Compound	Space group	Case	Method	Remark	Result
Hf	P6/mmm	dilute Si solute	ML-DFT-r2SCAN	-	enthalpy of solution from the pure element -0.58 eV
amorphous Ta-doped GeO2 (5 cation % Ta)	-	-	an ML model of a learned potential	-	dens. 3.34 g/cm^3
NdRh2Sn2	I4/mmm	(103) surface	ML-DFT-r2SCAN	-	work function 4.18 eV
cesium permanganate	Pnma, #62	-	ML-r2SCAN+rVV10	-	formation energy -1.62 eV/atom
Ba2CaZn2F10	Pmmm, #47	-	ML-DFT-r2SCAN	-	r2SCAN electronic dielectric constant 2.39
a-(Ti0.65Si0.35)O2	-	-	ML-r2SCAN+rVV10	a learned potential made the glass	E-modulus 86 GPa
As2InMoO6	P4/mmm, #123	-	ML-DFT-HSE06	-	predicted E_g 1.28 eV
crystalline NbHfC2 on amorphous HfSiO4	-	-	ML-DFT-r2SCAN	a learned potential made the glass; this method failed a lab check	effective work function of the metal on the dielectric 4.28 eV
Ba8MgCd7P12	P-4	-	ML-r2SCAN+rVV10	-	incompressibility 51.9 GPa
a-Si-Sr-Y-O (cation ratio Si:Sr:Y = 57:38:5)	-	-	ML-DFT-r2SCAN	a learned potential made the glass	formation energy -3.15 eV/atom
Ti4RhC2S	P-6m2, #187	-	ML-DFT-HSE06	-	predicted E_g 0.00 eV
Mg3Te2S	P-3m1	(01-13) surface	ML-DFT-r2SCAN	-	surface energy 0.35 J/m²
TaNiAl2	Cmcm	-	ML-DFT-r2SCAN	-	bare plasma frequency ω_pl 3.48 eV
Ti2CuAl3	R-3m, #166	(21-31) facet	ML-DFT-r2SCAN	-	work function 4.10 eV
KVO(SO4)2	P2_12_12_1, #19	potassium-site strontium	an ML model of the study of a defect (r2SCAN, against HSE06's band edges)	further charges may be stable	ΔH_f of the defect at E_F = E_VBM + E_g/2 in its most favorable growth limit -0.33 eV
rubidium lithium molybdate	Cc, #9	-	ML-DFT-HSE06	-	high-frequency dielectric constant ε_∞ 2.46
Cu(001)/rock salt-type CaO(110) interface	-	-	ML-r2SCAN+rVV10 with HSE06 band edges	-	E_c − E_F at the interface 2.16 eV
Ho2Hf2O7 pyrochlore	-	hafnium–holmium anti-site defect pair, charge: 0	ML-DFT-r2SCAN	-	swap energy ΔE_swap for two nearby atoms 1.42 eV
NbFeCoSn	F-43m, #216	-	ML-DFT-r2SCAN	-	predicted E_g 0.00 eV
In2VAl	Cmcm, #63	(221) facet	ML-DFT-r2SCAN	-	work function 4.18 eV
Os4RuRh	P3m1, #156	(11-20) facet	ML-DFT-r2SCAN	-	work function 4.92 eV
CrSe2S4	C2/m, #12	neutral chromium-site vacancy, Cr-rich growth conditions	ML-DFT-r2SCAN	-	ΔE_f 4.26 eV
Hf3NiC	Pm-3m, #221	-	ML-r2SCAN+rVV10	-	formation energy -0.55 eV/atom
ZnGeAsP	I212121	As on Ge's site	ML-DFT-HSE06	further charges may be stable	(+1/0) thermodynamic transition level above the valence band edge 1.12 eV